Predictions of a model fitted to DFT for known or invented materials.

When YScPt$_{6}$ (P4/mmm, No. 123) is calculated with ML-DFT-r2SCAN, the plasma energy is 4.7 eV.
When ScIr2Sb (P4/mmm) is calculated with ML-DFT-r2SCAN, the modulus of elasticity in shear is 67 GPa.
We ran ML-DFT-HSE06 on ordered InZn$_{2}$Sn$_{0.5}$Ge$_{0.5}$ (P4/mmm, No. 123) and found that its estimated electronic band gap is 0.0 eV.
When CaFe2O4 (Cmcm) (at 300 K) is calculated with ML-r²SCAN+U, the lattice thermal conductivity κ$_{l}$ in the absence of isotopic disorder is 6 W/m-K.
When Be$_{3}$Al$_{2}$P$_{4}$(102) surface (I$\bar{4}$2m, No. 121) (from the bulk band edges) is calculated with ML-DFT-HSE06, the ionization potential is 5.8 eV.
We ran ML-r²SCAN with HSE06 band edges on the V_Ac defect in rhombohedral actinium copper oxide (AcCuO2) (R-3m, rhombohedral) (in the growth that favours it most) (remark: further charges may be stable) and found that its energy of defect formation with the Fermi level at the gap centre is 2.7 eV.
We ran ML-r²SCAN with HSE06 band edges on VNi2Ga on O-terminated diamond(001) (remark: this method failed a lab check) and found that its electron Schottky barrier is 3.0 eV.
When Nb12Co3Re3B16 (P4/mmm) is calculated with ML-DFT-r2SCAN, the electron-phonon resistivity at 300 K is 39 micro-ohm cm.
When the (10-11) surface of La6Ce3N10 (R-3m) (from the bulk band edges) is calculated with ML-DFT-r2SCAN, the ionization potential is 2.9 eV.
When a Sn$_{0.9}$Ti$_{0.1}$O$_{1.1}$/4H-SiC stack is calculated with ML-r²SCAN with hybrid band edges (remark: a learned potential made the glass; this method failed a lab check), the conduction band offset (Sn$_{0.9}$Ti$_{0.1}$O$_{1.1}$ relative to 4H-SiC) is -0.9 eV.
We ran ML-r²SCAN with HSE06 band edges on the point defect V$_{\mathrm{As}}$ in GaAl$_{2}$As$_{3}$ (Cc, No. 9) (remark: further charges may be stable) and found that its acceptor ionization energy (0/-) is 1.1 eV.
When UNi$_{4}$Cu(110) surface (F$\bar{4}$3m, No. 216) is calculated with ML-DFT-r2SCAN, the E$_{vac}$ − E$_{F}$ is 4.1 eV.
We ran ML-r²SCAN+rVV10 with HSE06 band edges on the PdTe$_{2}$/ML MoSSe (Se side down) contact (remark: this method failed a lab check) and found that its electron Schottky barrier is 1.1 eV.
When CaLaCl$_{5}$ (I4$_{1}$md, No. 109) is calculated with ML-DFT-HSE06, the estimated electronic band gap is 5.6 eV.
When Cu$_{2}$HgGeS$_{4}$ (I$\bar{4}$, No. 82) is calculated with ML-DFT-HSE06, the ΔE$_{f}$ is -0.4 eV/atom.
When Fd-3m Lu2Ti2O7(100) on Fm-3m TaC(100) is calculated with ML-r²SCAN+rVV10 (remark: this method failed a lab check), the ideal work of separation (W$_{sep}$) is 1.4 J/m².
We ran ML-r²SCAN+rVV10 with HSE06 band edges on I4/mcm CsN3(110) on Pnma Sb2S3(100) and found that its valence band offset (CsN$_{3}$ relative to Sb$_{2}$S$_{3}$) is 0.2 eV.
We ran ML-r²SCAN+U on Lu$_{5}$BiPtSn$_{5}$O$_{21}$ (P$\bar{3}$m1, No. 164) and found that its hole effective mass m$_{p}$* is 2.6 m_e.
We ran ML-DFT-r2SCAN on a neutral Sc vacancy in La3Sc2Al3O12 (Ia-3d) (Sc-rich) and found that its defect formation energy is 15.1 eV.
We ran ML-HSE06 + spin-orbit coupling on a GaAsSb (Sb content 37.5%)/ZnSe heterostructure on ZnSe(110) (remark: this method failed a lab check) and found that its valence band offset (GaAs$_{0.625}$Sb$_{0.375}$ relative to ZnSe) is 1.5 eV.
When Y$_{9}$Sc$_{3}$Co$_{4}$O$_{24}$ (Pcca, No. 54) (temperature: 300) is calculated with ML-DFT-r2SCAN, the isotopically pure average lattice thermal conductivity at room temperature (r2SCAN, BTE) is 5 W/m-K.
We ran ML-r²SCAN with HSE06 band edges on Rh$_{2}$P/InP(100) (remark: this method failed a lab check) and found that its electron Schottky barrier is 0.4 eV.
When I4/mmm Mn3Ga(001) on Pnma PtSi(100) is calculated with ML-r²SCAN+rVV10 (remark: this method failed a lab check), the ideal work of separation (W$_{sep}$) is 3.7 J/m².
When C$_{12}$H$_{18}$Cl$_{2}$N$_{2}$O$_{2}$ (P$\bar{1}$, No. 2) is calculated with ML-DFT-HSE06, the electronic dielectric constant is 2.8.